Learned estimates of DFT results for possibly hypothetical materials (not calculations).

orthorhombic Ca15Fe5Sb2Se6 in Pnma
functional: ML-r2SCAN
plasma frequency: 0.77 eV